monoclinic FeP3Si4 (space group No. 11) by ML-DFT (r2SCAN) -> phonon-limited resistivity at 300 K 55 μΩ cm